Machine-learning estimates, not calculations

We ran ML-predicted hybrid DFT (HSE06) on an Al–Fe defect pair (Al_{Hf}–Feᵢ) in polar orthorhombic HfO₂ [Pca2₁] (remark: shallow levels aren't counted) and found that its (2+/+) defect level above the top of the valence band is 2.27 eV.
We ran estimated hybrid DFT (HSE06) on an As–O defect pair (As_{C}–O_{C}) in 4H-SiC and found that its binding energy of the complex for n-type limit, EF = Ec (positive if bound) is 1.06 eV.